Estimated by a model fitted to DFT

{"formula": "polar orthorhombic HfO2", "case": "nearest-neighbor pair of Si in place of one Hf atom and C at a Hf site", "xc": "estimated HSE06", "binding energy, neutral complex from neutral partners [eV]": 1.23}